These calculated values have been blurred a little, so none is exact.

The approximate HSE06 number for the complex binding energy for neutral defects (isolated defects minus complex) of a sulfur dopant on an oxygen site next to a tin dopant on a gallium site in monoclinic gallium(III) oxide is about -0.31 eV.
Method: approximate PBE0; property: complex binding energy for (Ge_Y–Zr_Y)¹⁻ from Ge_Y¹⁻ + Zr_Y⁰ (isolated defects minus complex); structure: Ge on Y's site next to Zr on Y's site in cubic Y2O3 (Ia-3); value: 1.25 eV.
Property: solute segregation energy at the strongest trapping site; system: silver in titanium at 750 K; approximate r2SCAN value: about -0.08 eV.
For the solute segregation energy at the strongest trapping site for Mn in Au at 750 K, the approximate r2SCAN value is 0.08 eV.
The approximate HSE06 prediction for the complex binding energy for neutral defects (isolated defects minus complex) of Cl on O's site next to a vacancy of Cu in Cu2O (Pn-3m) (remark: the host may rearrange around v_Cu(0)) is 3.3 eV.
Method: approximate r²SCAN+rVV10; property: work of separation W_sep; structure: monoclinic XeF₄ (102̄) grown on orthorhombic LaYO₃ (100); value: 1.78 J/m^2.
Result for rhombohedral RbIO₃ (112̄0) covered by delafossite PtCoO₂ (011̄2) (remark: this method failed a lab check: a barrier's change between two metals on one substrate), approximate r²SCAN+rVV10 with HSE06 band edges level, Schottky barrier Φn: about 0.93 eV.
The highest transition-state energy among solute hops for V_Te-mediated As_Te diffusion in cadmium telluride (F4̄3m, zinc-blende, singly positive), according to approximate r2SCAN, is 1.2 eV.
Within approximate HSE06, the complex binding energy for Fermi level in the middle of the gap (isolated defects minus complex) for S on O's site next to Sn on Si's site in α-quartz SiO2 (P3221) comes to about 0.51 eV.
The predicted ε(0/1-) − Ev for Al on Ga's site next to Li on Zn's site in InGaZnO4 (P2/m, an ordered alloy), using approximate PBE0, is 1.24 eV.
Applied to Bi on Ge's site next to S on Ge's site in diamond-cubic Ge (Fd-3m) (remark: a level of Bi_Ge–S_Ge(0) may be missing), approximate HSE06 gives the complex binding energy for neutral defects (isolated defects minus complex) as about 1.21 eV.
